ML estimates for known or invented materials

Calculations on Ba7H2F12 [P-6] (at 300 K) with ML-r2SCAN yield a lattice thermal conductivity κL of 1.33 W/m·K.
Calculations on Al2SiO5 [P-1] with ML-r²SCAN+rVV10 yield an electron effective mass mn* (density of states) of 0.44 m0.